Estimates, from a fitted model

compound | ML-estimated enthalpy of formation [eV/at.]
ThMn₅ = -0.11
Am₃B₂AsP₄ = -1.0
SrPuO3 = -3.4
ThP2H4O9 = -2.3
NpCl₅ (neptunium(V) chloride) = -1.8
NaNp₆H₂IO₁₆ = -2.9